# ML estimates (not calculations)

Calculations on CsCl-type PrHg with ML-DFT-r2SCAN yield a DOS at E_F with SOC of 0.99 per eV per atom.